Surrogate-model predictions

* corundum (alumina), (Co_i + Be_Al) complex: ML-predicted HSE06 hybrid DFT pair binding energy (positive = bound) for (Be_Al-Co_i)′ from Be_Al′ + Co_i^× 0.55 eV
* quartz (silica) (P3_221, no. 154), (Zn_Si + Mg_Si) complex: surrogate HSE06 hybrid DFT (remark: shallow levels aren't counted) (−/2−) charge transition level below the CBM 4.15 eV